Machine-learning estimates, not calculations

| crystal | space group | case | functional | remark | result |
|---|---|---|---|---|---|
| anatase TiO2 | I41/amd | C_i-Mn_i complex | ML-predicted HSE06 | shallow levels aren't counted | location of ε(+7/+6) above the valence band edge 1.59 eV |
| diamond cubic Si | Fd-3m | extra Li atom between lattice sites next to S substituting for Si | surrogate HSE06 | shallow levels aren't counted | ε(+1/0) above the valence band maximum 1.05 eV |
| rhombohedral LaAlO3 | R-3c | As on O's site next to Zn on La's site | ML-estimated HSE06 | shallow levels aren't counted | 0/-1 ionization level above the VBM 2.44 eV |
| diamond | - | Ag at a site normally held by C adjacent to O substituting for C | surrogate HSE06 | shallow levels aren't counted | transition level above valence band (-2/-3) 4.61 eV |
| h-BN | - | Ga on the B sublattice as a nearest neighbour of the In_B substitutional defect | ML-HSE06 | shallow levels aren't counted | ε(+1/0) − E_V 0.73 eV |
| polar orthorhombic HfO2 | - | Ta in place of one Hf atom paired with W in place of one Hf atom | ML-predicted HSE06 | shallow levels aren't counted | -3/-4 thermodynamic level (from VBM) 5.45 eV |
| wurtzite GaN | - | Br_N-C_Ga pair | estimated HSE06 | shallow levels aren't counted | +3/+1 thermodynamic level (from VBM) 2.09 eV |
| alpha-Al2O3 | R-3c | nearest-neighbor pair of an extra, interstitial Be atom and Zr replacing an Al atom | ML-predicted HSE06 | shallow levels aren't counted | thermodynamic charge transition level (+3/+1) from the valence band 4.79 eV |
| fluorite CaF2 | - | one Zn atom in place of a host Ca atom directly beside Ga on the F sublattice | surrogate HSE06 | shallow levels aren't counted | thermodynamic charge transition level (0/-1) from the valence band 5.56 eV |
| wurtzite AlN | - | C_N-In_Al pair | estimated HSE06 | shallow levels aren't counted | transition level above valence band (+4/+3) 0.32 eV |
| β-Ga2O3 | C2/m | P on O's site next to Zn on Ga's site | surrogate HSE06 | shallow levels aren't counted | transition level above valence band (+4/+2) 1.95 eV |
| 3C-SiC | - | Ag substituting for Si next to a Cl atom at an interstitial site | surrogate HSE06 | shallow levels aren't counted | (0/-1) level measured from the valence band maximum 1.07 eV |
| zinc-blende GaAs | F-43m | complex of a S_As substitution and a N interstitial | ML-HSE06 | shallow levels aren't counted | transition level above valence band (+1/0) 0.06 eV |
| α-quartz SiO2 | P3221 | Y on Si's site next to interstitial Cu | ML-estimated HSE06 | shallow levels aren't counted | thermodynamic charge transition level (+1/0) from the valence band 2.63 eV |
| tetragonal SnO | - | 1NN complex of an interstitial Cr atom with the H_i defect | ML-HSE06 | shallow levels aren't counted | transition level above valence band (+3/+1) 0.2 eV |
| bixbyite In2O3 | - | nearest-neighbour configuration of O substituting for In and the Ti_In substitutional defect | ML-HSE06 | shallow levels aren't counted | location of ε(+1/0) above the valence band edge 1.91 eV |
| InGaZnO4 | P2/m | In vacancy beside Be in place of one Zn atom, an ordered alloy | estimated HSE06 | shallow levels aren't counted | energy of the 0/-2 transition above the valence band top 1.34 eV |
| zinc-blende InP | F-43m | Ag_In-Be_In pair | surrogate HSE06 | shallow levels aren't counted | position of the 0/-1 level above the VBM 0.14 eV |
| zircon, ZrSiO4 | - | F on O's site next to Re on Zr's site | estimated HSE06 | shallow levels aren't counted | 0/-1 level relative to the VBM 5.18 eV |
| β-Si3N4 | - | 1NN complex of Na occupying one Si site with the Ga_N substitutional defect | ML-HSE06 | shallow levels aren't counted | transition level for +4/+3 relative to the VBM 0.3 eV |
| cubic Sc2O3 | Ia-3 | Mg on Sc's site next to a vacancy of O | ML-estimated HSE06 | shallow levels aren't counted | 0/-1 ionization level above the VBM 4.67 eV |
| hexagonal La2O3 | - | F_O-Cu_i pair | ML-HSE06 | shallow levels aren't counted | ε(0/-2) above the valence band maximum 4.87 eV |
| monoclinic ZrO2 | - | extra, interstitial Co atom beside substitutional Mg on the Zr sublattice | surrogate HSE06 | shallow levels aren't counted | (+3/+1) level measured from the valence band maximum 0.67 eV |
| ceria (CeO2) | Fm-3m | In_Ce-Li_Ce complex | ML-predicted HSE06 | shallow levels aren't counted | transition level above valence band (+1/0) 0.77 eV |